InSb0.9375P0.0625/Al0.4375In0.5625Sb heterojunction, pseudomorphic on CdTe(001); ML-HSE06+SOC (remark: this method failed a lab check); ΔEc (second layer relative to the first layer) 0.5 eV
CaLaSe2 (P4/mmm); ML-r2SCAN; ħω_p 4.1 eV
H2Si3O7 (Pbcm); ML-r2SCAN (remark: without LO-TO splitting); maximum zone-center phonon frequency (no LO-TO splitting) 3260 cm^-1
MnCoRhAs (F-43m), (110) surface; ML-r2SCAN; surface energy γ 1.3 J/m^2